# Properties predicted by machine learning (not calculations)

* BiIF2 (space group C2/m): ML-r2SCAN+rVV10 shifted to the HSE06 gap static refractive index n(0) 2.20
* KIr(NO4)2 (space group C2/m): ML-r2SCAN shifted to the HSE06 gap static refractive index n(0) 2.12
* phosphorus tribromide (space group Pnma): ML-r2SCAN+rVV10 shifted to the HSE06 gap static refractive index n(0) 2.02
* LiOsF6 (space group R-3): ML-r2SCAN shifted to the HSE06 gap static refractive index n(0) 1.62
* Y₅Te₂S₃Cl₅ (space group C2/c): ML-r2SCAN+rVV10 shifted to the HSE06 gap static refractive index n(0) 2.32
* Cs2AsCl5 (space group I4mm): ML-r2SCAN+rVV10 shifted to the HSE06 gap static refractive index n(0) 1.82
* FeMg₂AsO₆ (space group P1): ML-r2SCAN+U shifted to the HSE06 gap static refractive index n(0) 1.96
* VNaRb₂OF₅ (space group I4mm): ML-r2SCAN+U shifted to the HSE06 gap static refractive index n(0) 1.549
* MgBiSbO6 (space group P42nm): ML-r2SCAN+U shifted to the HSE06 gap static refractive index n(0) 2.11
* Tl2SeBr4 (space group I4/mmm): ML-r2SCAN+rVV10 shifted to the HSE06 gap static refractive index n(0) 2.33
* AgKTeCl₆ (space group P312): ML-r2SCAN+rVV10 shifted to the HSE06 gap static refractive index n(0) 1.94
* C₆H₆NNaO₃S (space group P2₁/c): ML-r2SCAN+rVV10 shifted to the HSE06 gap static refractive index n(0) 1.72
* Fe2MoO6 (space group Aea2): ML-r2SCAN+U shifted to the HSE06 gap static refractive index n(0) 2.19
* AlK₃P₂ (space group P1̄): ML-r2SCAN+rVV10 shifted to the HSE06 gap static refractive index n(0) 2.37
* RaSi₈O₁₆ (space group P1̄): ML-r2SCAN+U shifted to the HSE06 gap static refractive index n(0) 1.576
* MoTaSr₂Cl₆ (space group Fm3̄m): ML-r2SCAN+U shifted to the HSE06 gap static refractive index n(0) 2.16
* BiTlSeS (space group R3m): ML-r2SCAN+rVV10 shifted to the HSE06 gap static refractive index n(0) 3.80
* Be₈Li₃BaK₂P₈ (space group C2/m): ML-r2SCAN shifted to the HSE06 gap static refractive index n(0) 2.78
* Ca₃PN (space group Imma): ML-r2SCAN+rVV10 shifted to the HSE06 gap static refractive index n(0) 2.59
* strontium tetrafluoroborate (space group C2/m): ML-r2SCAN shifted to the HSE06 gap static refractive index n(0) 1.392
* AlPS (space group Pnma): ML-r2SCAN+rVV10 shifted to the HSE06 gap static refractive index n(0) 2.52
* Ba3Si2GeF18 (space group P-3c1): ML-r2SCAN shifted to the HSE06 gap static refractive index n(0) 1.458
* C₂₀H₂₄N₆MgO₄ (space group P1̄): ML-r2SCAN+rVV10 shifted to the HSE06 gap static refractive index n(0) 1.71
* Zr₂OSe₃ (space group R3̄m): ML-r2SCAN+rVV10 shifted to the HSE06 gap static refractive index n(0) 3.06
* C₂₆H₂₀N₂O₈ (space group P1̄): ML-r2SCAN+rVV10 shifted to the HSE06 gap static refractive index n(0) 1.84
* SrMgS₂O₈ (space group R3̄): ML-r2SCAN shifted to the HSE06 gap static refractive index n(0) 1.64
* UCa₂F₈ (space group P2₁/m): ML-r2SCAN+U shifted to the HSE06 gap static refractive index n(0) 1.560
* ZnTlB₅O₁₀ (space group P2₁/c): ML-r2SCAN shifted to the HSE06 gap static refractive index n(0) 1.84
* AgK₃Se₂ (space group R3̄c): ML-r2SCAN+rVV10 shifted to the HSE06 gap static refractive index n(0) 1.92
* barium hexafluoroplatinate (space group R3̄): ML-r2SCAN shifted to the HSE06 gap static refractive index n(0) 1.67
* BiTi₃Ta₃La₂O₁₈ (space group P1): ML-r2SCAN shifted to the HSE06 gap+SOC static refractive index n(0) 2.23
* Ni₃Rb₂Te₄ (space group Fmmm): ML-r2SCAN+rVV10 shifted to the HSE06 gap static refractive index n(0) 2.88